amorphous S₀.₄₆Sb₀.₂₅Ge₀.₁₉Te₀.₁ was studied in ML-HSE06 (remark: a learned potential made the glass), where its estimated band gap excluding tail states equals 2.0 eV. Within ML-r²SCAN, amorphous Sb51Al40Ti9 oxynitride with 22% N (remark: a learned potential made the glass) is found to have an estimated bandgap energy with band tails included of 2.2 eV.